Surrogate-model predictions for known or invented materials.

Within ML-r2SCAN, HgGa2SiAs4 (I-4, No. 82) is found to have a hole eff. mass of 0.34 m0.
Within ML-r²SCAN+rVV10, KMg4VTe5I2 (P1, No. 1) is found to have a hole eff. mass of 4.4 m0.
Rb3Hg4As2SO10 (R-3, No. 148) was studied in ML-r2SCAN, where its hole eff. mass equals 3.3 m0.
Mg2ZnO3 (Cmcm, No. 63) was studied in ML-r²SCAN, averaged at 300 K, over all directions, where its ⟨m_h*⟩ equals 1.63 m0.
Si14H12Sc2O8 (P-1, No. 2) was studied in ML-r²SCAN+rVV10, where its hole eff. mass equals 1.66 m0.
Nd3Sb3Ru2O15 (P-1) was studied in ML-r2SCAN, where its hole eff. mass equals 7.3 m0.
Al5O6(AsO4) (P1) was studied in ML-r2SCAN, where its hole eff. mass equals 8.0 m0.
C9H10BF3N3Bi (P2_1, No. 4) was studied in ML-r²SCAN+rVV10, where its hole eff. mass equals 2.68 m0.
CuC3N2H4F3 (P-1, No. 2) was studied in ML-r²SCAN+rVV10, where its hole eff. mass equals 6.6 m0.
C28H32B2N8O2S4Bi (P-1) was studied in ML-r²SCAN+rVV10, where its hole eff. mass equals 10.5 m0.
Zn2NiO3 (P-3m1) was studied in ML-r2SCAN, where its hole eff. mass equals 1.88 m0.
Within ML-r2SCAN, Sr4La2Ti3Nb2O18 (R-3m, No. 166) is found to have a hole eff. mass of 2.50 m0.
Within ML-r2SCAN, Ba3CaCu6Sn3S10 (Cmm2) is found to have a hole eff. mass of 1.58 m0.
Within ML-HSE06 with spin-orbit coupling where it matters, averaged at 300 K, over all directions, Tl2In3Te3S2I5 (C2, No. 5) is found to have an avg. m_h* at the HSE06 level of 1.18 m0.
Sr2SeBr2 (Cc, No. 9) was studied in ML-r²SCAN+rVV10, where its hole eff. mass equals 2.75 m0.
Within ML-r²SCAN+rVV10, C10H9BrOs (P2_1/m, No. 11) is found to have a hole eff. mass of 12.3 m0.